These calculated values have been blurred a little, so none is exact

We ran approximate HSE06 on C on N's site next to Hf on Al's site in wurtzite AlN (space group P63mc) and found that its pair binding energy for C_N (q = -1) + Hf_Al (q = +1) ⇌ (C_N-Hf_Al) (q = 0) (positive = bound) is 0.9 eV.

We ran approximate HSE06 on the complex formed by a Mg dopant on a Si site and a Ti dopant on a Si site (Mg_Si–Ti_Si) in 4H-SiC and found that its pair binding energy for Mg_Si (q = -2) + Ti_Si (q = 0) ⇌ (Mg_Si-Ti_Si) (q = -2) (positive = bound) is -0.03 eV.

When N on O's site next to Sn on Ga's site in beta-Ga2O3 (space group C2/m) is calculated with approximate HSE06, the pair binding energy for N_O (q = 0) + Sn_Ga (q = +1) ⇌ (N_O-Sn_Ga) (q = +1) (positive = bound) is -0.28 eV.

We ran approximate HSE06 on a vacancy of O next to a vacancy of Zn in InGaZnO4 (space group P2/m) (an ordered alloy) (remark: the host may rearrange around v_Zn(0)) and found that its pair binding energy for Vac_O (q = +2) + Vac_Zn (q = 0) ⇌ (Vac_O-Vac_Zn) (q = +2) (positive = bound) is 0.3 eV.

When the complex formed by an Ag dopant on a Zn site and a Ga dopant on a Zn site (Ag_Zn–Ga_Zn) in wurtzite ZnO (space group P63mc) is calculated with approximate HSE06, the pair binding energy for Ag_Zn (q = 0) + Ga_Zn (q = +1) ⇌ (Ag_Zn-Ga_Zn) (q = +1) (positive = bound) is 0.26 eV.

When the complex formed by an O dopant on a S site and a S vacancy defect (O_S–Vac_S) in tungstenite (WS2) (space group P63/mmc) is calculated with approximate HSE06, the (0/-) acceptor level below the conduction band is 0.22 eV.

When migration of the S_O–Vac_O pair in MgO (space group Fm-3m) (rock-salt, +2 charge state) is calculated with approximate r²SCAN, the Em (3D) is 2.47 eV.

When the complex formed by an Al dopant on a La site and a F dopant on an O site (Al_La–F_O) in hexagonal La2O3 is calculated with approximate HSE06 (remark: a level of Al_La–F_O(-1) may be missing; a level of F_O(0) may be missing), the pair binding energy for Al_La (q = -1) + F_O (q = 0) ⇌ (Al_La-F_O) (q = -1) (positive = bound) is 0.21 eV.

We ran approximate HSE06 on the complex formed by H at an interstitial site and H at an interstitial site (H_i–H_i) in HfZrO4 (space group Pc) (alloy with ordered site occupancy) and found that its pair binding energy for H_i (q = -1) + H_i (q = +1) ⇌ (H_i-H_i) (q = 0) (positive = bound) is 0.06 eV.

When B on Ge's site next to interstitial H in diamond-cubic Ge (space group Fd-3m) is calculated with approximate HSE06 (remark: at or just beyond a band edge in HSE06), the (0/2-) transition level above the valence band is 0.71 eV.

When C on S's site next to Nb on Mo's site in 2H-MoS2 (space group P63/mmc) is calculated with approximate HSE06, the (-/2-) double acceptor level above the valence band is 1.2 eV.

When Ga migration by the vacancy mechanism in TiO2 (space group P42/mnm) (rutile, on Ti's site, paired with a vacancy of Ti, charge -5) is calculated with approximate r²SCAN (remark: The guest and the vacancy have formal charges of one sign, so they may repel, and be kept together only by the definition), the migration energy in the (0 0 1) plane is 1.4 eV.